Predictions of a model fitted to DFT for known or invented materials

We ran ML-r2SCAN+rVV10 on ZnO(10-10) deposited on ScAlN2(110) [wurtzite (10-10)], fit 2 and found that its shortest nearest-neighbor distance across the interface is 1.89 Å.
We ran ML-DFT-r2SCAN on Fe2IrPt (P4/mmm) and found that its maximum plasma energy ħω_p is 4.16 eV.